Machine-learning estimates, not calculations

Calculations on TaMoN(001) (P4/nmm) on TaON(100) (P2₁/c) with ML-estimated r2SCAN+rVV10 (remark: this method failed a lab check: work of separation) yield a work of separation (WoS) of 1.56 J/m².
With ML-estimated r2SCAN+rVV10, we obtain for NaBiO₃(0001) (R3̄) on SiSe₂(100) (Ibam) a work of separation (WoS) of 0.16 J/m².
With ML-estimated r2SCAN+rVV10, we obtain for Pnma Pd3B(010) on Pm-3m NbIr3(110) a work of separation (WoS) of 4.01 J/m².
Calculations on PtGe(101) (Pnma) on Ir(100) (Fm3̄m) with ML-estimated r2SCAN+rVV10 yield a work of separation (WoS) of 3.91 J/m².
Calculations on As₂S₃(010) (P2₁/c) on PbZrO₃(100) (Pbam) with ML-estimated r2SCAN+rVV10 yield a work of separation (WoS) of 0.38 J/m².
With ML-estimated r2SCAN+rVV10, we obtain for YAg(100) (Pm3̄m) on GdGaO₃(100) (Pnma) (remark: this method failed a lab check: work of separation) a work of separation (WoS) of 2.51 J/m².
With ML-estimated r2SCAN+rVV10, we obtain for Pnma PdSi(111) on Fm-3m Cu(110) a work of separation (WoS) of 2.87 J/m².
With ML-estimated r2SCAN+rVV10, we obtain for Pmmn TaNi3(010) on I-43m Pd16S7(110) a work of separation (WoS) of 4.12 J/m².
With ML-estimated r2SCAN+rVV10, we obtain for ScS(100) (Fm3̄m) on Sr₃GeO(010) (Pnma) (remark: this method failed a lab check: work of separation) a work of separation (WoS) of 0.86 J/m².
With ML-estimated r2SCAN+rVV10, we obtain for Te(101̄0) (P3₁21) on BaZnO₂(101̄0) (P3₁21) a work of separation (WoS) of 0.67 J/m².
With ML-estimated r2SCAN+rVV10, we obtain for Ho(101̄0) (P6₃/mmc) on LaOCl(001) (P4/nmm) (remark: this method failed a lab check: work of separation) a work of separation (WoS) of 0.57 J/m².
Calculations on Au(100) (Fm3̄m) on LaSeF(101̄4) (P6₃/mmc) with ML-estimated r2SCAN+rVV10 (remark: this method failed a lab check: work of separation) yield a work of separation (WoS) of 1.05 J/m².
With ML-estimated r2SCAN+rVV10, we obtain for AgLaOS(001) (P4/nmm) on GaO₂H(100) (Pnma) a work of separation (WoS) of 0.54 J/m².
With ML-estimated r2SCAN+rVV10, we obtain for Fe(110) on a B-ended CuAl2-structured Ta₂B(001) substrate (remark: this method has passed no lab check, and failed one on pairs that react) an interfacial cleavage energy of 4.94 J/m².
With ML-estimated r2SCAN+rVV10, we obtain for Mo(111) (Im3̄m) on Zr₅Te₄(110) (I4/m) a work of separation (WoS) of 2.07 J/m².
With ML-estimated r2SCAN+rVV10, we obtain for Co(0001) (P6₃/mmc) on YP(100) (Fm3̄m) a work of separation (WoS) of 2.16 J/m².
With ML-estimated r2SCAN+rVV10, we obtain for Pm-3m NbRh3(100) on I4/mmm In(110) a work of separation (WoS) of 3.23 J/m².
Calculations on Cr₃C₂(001) (Pnma) on CoSi₂(111) (Fm3̄m) with ML-estimated r2SCAN+rVV10 yield a work of separation (WoS) of 3.95 J/m².
Calculations on ThO₂(110) (Fm3̄m) on SrS(100) (Fm3̄m) with ML-estimated r2SCAN+rVV10 yield a work of separation (WoS) of 0.58 J/m².
With ML-estimated r2SCAN+rVV10, we obtain for Ti₃Al(101̄0) (P6₃/mmc) on Ni₃N(101̄1) (P6₃22) a work of separation (WoS) of 5.15 J/m².
Calculations on Co₂FeAl(110) (Fm3̄m) on BiOCl(001) (P4/nmm) with ML-estimated r2SCAN+rVV10 (remark: this method failed a lab check: work of separation) yield a work of separation (WoS) of 0.48 J/m².
Calculations on P42/mnm RuO2(101) on Pm-3m AuZn(110) with ML-estimated r2SCAN+rVV10 yield a work of separation (WoS) of 1.74 J/m².
With ML-estimated r2SCAN+rVV10, we obtain for Be(0001) (P6₃/mmc) on ZrMo₂(111) (Fd3̄m) a work of separation (WoS) of 4.23 J/m².
With ML-estimated r2SCAN+rVV10, we obtain for P42/mnm TaO2(100) on P312 SrGeTeO6(0001) (remark: this method failed a lab check: work of separation) a work of separation (WoS) of 0.56 J/m².